# ML estimates for possibly hypothetical materials

ML-r2SCAN run on Zn8Se7Te (space group F-43m, cubic) finished: maximum g33 over all directions = 2 mV m/N
ML-r2SCAN+rVV10 run on C12H11S2ZnNO3 (space group P-1, triclinic) finished: VB1–VB2 splitting = 0.110 eV
ML-r2SCAN run on Pt2Pd3Ir3 (space group Pmmm, orthorhombic) finished: visible transmittance T_vis at a film thickness of 10 nm = 13.6 %
ML-r2SCAN+rVV10 run on trigonal GaPO4(0001)/cubic Ge(111) finished: shortest interatomic distance across the interface = 1.82 Å